Estimates for ideal, clean interfaces

formula	functional	work of separation (WoS) [J m-2]
I4/mcm TlInSe2(110) on Fm-3m CeO2(111)	ML-r²SCAN+rVV10	0.62